Estimates, from a fitted model

For each compound: ML-estimated energy gap [eV]; ML-estimated Debye temperature [K]
HfY₂K₂Se₈O₂₂: 4.5, 260
Cu₄GeSe₄: 1.1, 240
CsYZnO3: 4.5, 320
ZnSe₀.₈₈Te₀.₁₂ (F4̄3m): 2.4, 270
TiTl₀.₉₅K₀.₀₅S₂: 1.0, 210
Dy₂FeCo₀.₉₅Mn₀.₀₅O₆: 1.5, 450
FeAsH: 0.77, 320
Sr0.75Ca0.25O: 5.7, 450
Ta₅Ba₁₆N₁₉: 1.9, 230
NaPrTe₂O₆: 3.7, 270
Sr₁.₈₁₂H₂.₆₁₈I₀.₇Br₀.₃: 3.2, 260
Cs₂AgBiBr₂.₅I₃.₅: 2.1, 120
AlV₂CuS₄: 0.8, 390
MoSe₁.₇₃Te₀.₂₇: 1.4, 250
NiICl: 2.4, 160
NaScEuS₃: 2.1, 310
HgGe2S5: 2.7, 200
Fe₂O₂Se: 1.1, 330
ZnIn1.9Al0.1S4 (Fd-3m): 2.5, 290
AgSrAs₃O₉: 3.4, 350
Ag₃TlSeS: 0.9, 130
DyTi0.8Mn0.2O3 (Pnma): 1.6, 470
LiAl₀.₇₅Cu₂B₀.₂₅Br₂O₃: 2.6, 260
BiTl₂ZnSe₄: 1.0, 140
CuGa0.87In0.13Te2: 1.3, 220
BCuSeF: 2.7, 220
Ti₂O₃S (P1̄): 1.5, 520
Sc₃KP₂S₁₀: 2.4, 290
Sb2S0.1Se2.9: 1.2, 170
Na1.22Rb0.78In2SiS6: 3.2, 220
Sn₀.₇Co₀.₃O₂: 2.0, 510
CrDyS₃: 1.2, 360